Surrogate-model predictions (not simulated directly)

Calculations on HfAl3 on Cd2SeTe(110) with ML-r²SCAN yield an interfacial energy of 0.9 J/m^2. Calculations on O-site Cl (ClO) in ordered Hf0.75Ti0.25O2 in P-1 with ML-HSE06 (remark: further charges may be stable) yield a (1+/0) level relative to the valence band maximum of 3.6 eV. Calculations on Sr8CaEu3Cl24 in P1 with ML-r2SCAN+rVV10 yield a shear modulus G of 15 GPa. With ML-r²SCAN, we obtain for the (11-20) surface of Na2VSr3 in R-3m an E_vac − EF of 2.6 eV. Calculations on Bi(SO3)F in P21/m with ML-r²SCAN yield a hole effective mass of 2.2 m_e. Calculations on BaSn2O5 in Cmcm with ML-HSE06 yield a high-frequency dielectric constant of 3.7. Calculations on amorphous Y81Na9Hf7Si3 oxide with ML-r2SCAN with HSE06's shift (remark: a learned potential made the glass; this method failed a lab check) yield an estimated E_Tauc of 5.2 eV. With ML-r²SCAN, we obtain for Ta2Fe3GaSb in Pnma a heat of formation of -0.1 eV per atom. Calculations on ErYO2(SeO4) in P2_1/c with ML-r2SCAN+rVV10 yield a hole effective mass of 4 m_e. Calculations on In(101) on LiCl(001) (rock salt structure) with ML-r2SCAN+rVV10 (remark: this method failed a lab check) yield a work of separation W_sep of 0.2 J/m^2. With an ML model of a dielectric-dependent hybrid + spin-orbit coupling, we obtain for the K0.5Ag0.5NbO3/YSc0.5Lu0.5O3 interface on PrScO3(001) (remark: this method failed a lab check) a conduction band discontinuity ΔEc (positive if higher in YSc0.5Lu0.5O3) of 3.8 eV. With ML-r2SCAN+rVV10 with HSE06 band edges, we obtain for a S antisite on the W site (SW) in WSeS (tungsten sulfoselenide) in P-6m2 (at the chemical potential limit most favorable to the defect) (remark: further charges may be stable) a defect formation energy E^f for a mid-gap Fermi level of 3.8 eV. Calculations on amorphous Si87Zr13 oxynitride with 70% N with ML-r2SCAN+rVV10 (remark: a learned potential made the glass) yield an energy of formation of -1.6 eV per atom. Calculations on BaHfSe3 in P-1 with ML-r2SCAN+rVV10 yield a shear modulus G of 19 GPa. Calculations on Sr-site Rb (RbSr) in BaSrAg2Te2F2 in P4mm (at the chemical potential limit most favorable to the defect) with ML-r2SCAN with HSE06 band edges (remark: further charges may be stable) yield a defect formation energy E^f for a mid-gap Fermi level of -0.4 eV. With ML-r²SCAN, we obtain for a largely disordered LaTc gate electrode on amorphous ZrO2, with 7 O/nm² at the interface (remark: a learned potential made the glass; this method failed a lab check) a Φm,eff of 3.4 eV. Calculations on Y3Ag3TeS8 in R-3m with ML-r2SCAN+D4 yield a heat of formation of -1.2 eV per atom. Calculations on Ba vacancy diffusion in Ba2Al6O11 in Pnnm (ion charge: 2, path: the easiest) with ML-r2SCAN on a learned potential's paths yield a migration energy of 1.9 eV. With ML-r²SCAN, we obtain for Cs4FrAlBi4 in Pnma an optical dielectric constant calculated with r2SCAN of 7.2. Calculations on 1L-WSSe (S side down) supported on Ti2CCl2 with ML-r2SCAN+rVV10 yield a Wad (unrelaxed) of 0.3 J/m^2. Calculations on a (010)-oriented surface of C10H9NO3S in P-1 (from the bulk band edges) with ML-r2SCAN+U yield an E_vac − E_VBM of 5.7 eV. With ML-r²SCAN, we obtain for non-crystalline Sn0.44Zn0.29Ga0.27O1.575 (remark: a learned potential made the glass) a static relative permittivity εr of 14. Calculations on the Li–C antisite pair in Li5B6C6 in P-31m (charge: 0) with ML-r²SCAN yield a formation energy of a close antisite pair of 3.4 eV. Calculations on P-4m2 AlInP2(100) [zincblende (110)] on Pm-3m BaSnO3(100), fit 2 with ML-r2SCAN+rVV10 with HSE06 band edges yield a valence band discontinuity ΔEv (positive if higher in AlInP2) of 2.2 eV. Calculations on BiSbTe2Se in R3m with ML-r2SCAN+rVV10 yield an estimated band gap of 0.5 eV. With ML-HSE06 + spin-orbit coupling, we obtain for GaAs0.375P0.5Sb0.125/Al0.25Ga0.75As0.5Sb0.5 on GaAs0.875Sb0.125(001) (remark: this method failed a lab check) a valence band discontinuity ΔEv (positive if higher in GaAs0.375P0.5Sb0.125) of -0.4 eV. With ML-r²SCAN, we obtain for SrTa2H7 in Fd-3m an estimated band gap of 0.0 eV. Calculations on non-crystalline Sn0.16Ge0.52Te0.19Se0.13 with ML-r2SCAN+rVV10 (remark: a learned potential made the glass) yield an energy of formation of 0.0 eV per atom. With ML-r2SCAN+rVV10, we obtain for HgMo2Te4 in P-3m1 a shear modulus G of 22 GPa. With ML-HSE06, we obtain for Sb-site Te (TeSb) in BiSb3O9 in P2_1/m (remark: further charges may be stable) a (0/1-) level relative to the valence band maximum of 3.0 eV. Calculations on TiIr/Si(001) with ML-r2SCAN with HSE06 band edges (remark: this method failed a lab check) yield an Ec − EF at the interface of 0.4 eV. With ML-r²SCAN, we obtain for a (010)-oriented surface of ZrTi5Pd6 in Cmmm an E_vac − EF of 4.0 eV.